Surrogate-model predictions

At the ML-estimated r2SCAN level, Mo migration by the interstitial mechanism in Ga2O3 (space group C2/m) (β-phase, charge 0) shows a migration barrier of 0.91 eV.
At the ML-HSE06 level, Li substituting for Si neighboring Te substituting for N (LiSi–TeN) in β-trisilicon tetranitride shows a binding energy (positive if they attract) (between neutral defects) of 8.08 eV.
According to ML-estimated HSE06, Li substituting for Al neighboring P substituting for O (LiAl–PO) in sapphire (aluminium oxide) (remark: shallow levels aren't counted) has a transition level above valence band (+4/+3) of 1.04 eV.
At the ML-HSE06 level, a lattice vacancy neighboring Cl at an interstitial site (V(Ge)–Cl(i)) in diamond-cubic germanium (remark: shallow levels aren't counted) shows a transition level above valence band (-1/-2) of 0.56 eV.
At the ML-estimated HSE06 level, Se substituting for Si neighboring interstitial C (Se(Si)–C(i)) in 4H-carborundum shows a binding energy (positive if they attract) (between neutral defects) of 2.89 eV.
According to surrogate HSE06, Li at an interstitial site neighboring vanadium at an interstitial site in monoclinic hafnium dioxide (space group No. 14) has a binding energy (positive if they attract) (Li_i(-1) + vanadium_i(-1) → Li_i–vanadium_i(-2)) of 0.53 eV.
At the ML-HSE06 level, diffusion of O-site As via O vacancies in zirconium oxide (space group No. 14) (monoclinic, q = +1) shows a migration barrier of 2.65 eV.
At the ML-HSE06 level, interstitial C neighboring Mn at an interstitial site (C(i)–Mn(i)) in diamond (carbon) shows a binding energy (positive if they attract) (C_i(-1) + Mn_i(0) → C_i–Mn_i(-1)) of 5.69 eV.